Surrogate-model predictions

ML-estimated HSE06 gives the Li_Hf-Na_Hf complex in HfZrO4 (Pc) (an ordered alloy) (remark: shallow levels aren't counted) a thermodynamic -1/-2 level above the valence band of 1.34 eV.
ML-estimated HSE06 predicts that Sc on the Al site paired with Zr in place of one La atom in rhombohedral LaAlO3 (remark: shallow levels aren't counted) has a transition level above valence band (+1/0) of 4.71 eV.